formula & symmetry & system & functional & remark & result \\
\hline
ScZrFe2GePd & Pmma & - & ML-r2SCAN & - & cohesive energy 5.04 eV per atom \\
Ga3Sn & I4/mmm & - & ML-r2SCAN & probably metallic, and in good metals electrons carry most of the heat & κ_L,min 0.427 W/m·K \\
EuSbAgSe3 & P21/m & - & ML-r²SCAN+rVV10 & - & degree of transport spin polarisation 21 % \\
BSF & P3m1 & at 300 K & ML-r²SCAN+rVV10 & - & median lifetime of heat-carrying phonons 10.9 ps \\
Ra2InAlO5 & Cmc21 & - & ML-r²SCAN+rVV10 & - & phonon free energy at 200 K 37.1 meV per atom \\
ZnSb4(NH3)6O7 & P-1 & - & ML-r²SCAN + SOC & - & spin-splitting energy ΔE (CB) 0.0 meV \\
Ba4Te2SeS & P1 & at 300 K & ML-r²SCAN+rVV10 & - & percentage contribution of four-phonon processes to the scattering of heat-carrying phonons 8.1 \\
Mn2InCr3S8 & R-3m & - & ML-r2SCAN & - & ω_max 377 1/cm \\
CsZnAs & P63/mmc & - & ML-r²SCAN+rVV10 & - & hole density-of-states effective mass 1.13 m_e \\
Mg2Cu3O8 & C2/m & - & ML-r²SCAN+U & - & net magnetization 0.024 Bohr magnetons per atom \\
BaAg2NiF6 & Pmmn & - & ML-r²SCAN+U & - & spacing between the uppermost valence band and the next one of like spin 0.005 eV \\
Sr5Co4Au & P4/mmm & - & ML-r2SCAN & - & elastic stiffness constant C44 18.1 GPa \\